Estimates for ideal, clean interfaces

Within ML-predicted r2SCAN+rVV10, TaS2 (0001) [P63/mmc] grown on ThCu2P2 (0001) [P-3m1] (remark: this method failed a lab check: work of separation) is found to have a work of separation (WoS) of 0.8 J/m^2.

Within ML-predicted r2SCAN+rVV10, Ta(110) on RuO2(101) (rutile structure) (remark: this method has passed no lab check, and failed one on pairs that react) is found to have an interfacial cleavage energy of 5.2 J/m^2.

Within ML-predicted r2SCAN+rVV10, Rh (110) [Fm-3m] grown on MgH2 (110) [P42/mnm] (remark: this method failed a lab check: work of separation) is found to have a work of separation (WoS) of 2.5 J/m^2.

Within ML-predicted r2SCAN+rVV10, ScAs (100) [Fm-3m] grown on Ba3Nb2O8 (01-12) [R-3m] (remark: this method failed a lab check: work of separation) is found to have a work of separation (WoS) of 1 J/m^2.

Mo3Te4 (01-12) [R-3] grown on V3Sb (110) [Pm-3n] was studied in ML-predicted r2SCAN+rVV10, where its work of separation (WoS) equals 3.5 J/m^2.

Within ML-predicted r2SCAN+rVV10, ScSb (100) [Fm-3m] grown on MgAu (110) [Pm-3m] is found to have a work of separation (WoS) of 1.2 J/m^2.

Within ML-predicted r2SCAN+rVV10, Zr (10-10) [P63/mmc] grown on LuRh2 (110) [Fd-3m] is found to have a work of separation (WoS) of 4.4 J/m^2.

Within ML-predicted r2SCAN+rVV10, Pm-3m SrTiO3(110) on P31c Si3N4(10-10) is found to have a work of separation (WoS) of 2.9 J/m^2.